Ca14Al2Sn7S31 [Pnma], neutral S vacancy, S-rich | ML-r²SCAN | formation energy 1.11 eV
Mg3CrN4 [Pmn21], neutral Mg vacancy, Mg-rich | ML-r²SCAN | formation energy 6.37 eV
YTiC2 [P63/mmc], neutral C vacancy, C-rich | ML-r²SCAN | formation energy 0.40 eV
Zn2AsBr [I-42d], neutral bromine monovacancy, Br-rich growth conditions | ML-r²SCAN | formation energy 3.06 eV
Hf2ZrN [C222_1], neutral zirconium monovacancy, Zr-rich growth conditions | ML-r²SCAN | formation energy 3.95 eV
Bi2ZnB2O7 [Pba2], neutral O vacancy, O-rich | ML-r²SCAN | formation energy 4.10 eV
FeAsO3 [R-3], neutral iron monovacancy, Fe-rich growth conditions | ML-r²SCAN | formation energy 5.12 eV
HgAgBi2 [Pmmn], neutral mercury monovacancy, Hg-rich growth conditions | ML-r²SCAN+rVV10 | formation energy 0.50 eV
KGeO(AsO4) [Pna2_1], neutral oxygen monovacancy, O-rich growth conditions | ML-HSE06 | formation energy 2.18 eV
SrSmGaO4 [Pna2_1], neutral samarium monovacancy, Sm-rich growth conditions | ML-r²SCAN | formation energy 13.42 eV
Ba2CeGaS5 [Cmc21], neutral S vacancy, S-rich | ML-r²SCAN+rVV10 | formation energy 3.40 eV
YAgSeS [Cmm2], neutral silver monovacancy, Ag-rich growth conditions | ML-r²SCAN+rVV10 | formation energy 0.54 eV
YRhTeO6 [P-31c], neutral oxygen monovacancy, O-rich growth conditions | ML-HSE06 | formation energy 3.13 eV
Mg3ScZn2CoIr [P-6m2], neutral magnesium monovacancy, Mg-rich growth conditions | ML-r²SCAN | formation energy 1.28 eV
Ag2HgGeTeSe3 [P1], neutral silver monovacancy, Ag-rich growth conditions | ML-r²SCAN | formation energy 0.43 eV
sulvanite-type Cu3VSe4, neutral copper monovacancy, Cu-rich growth conditions | ML-r²SCAN+rVV10 | formation energy 0.91 eV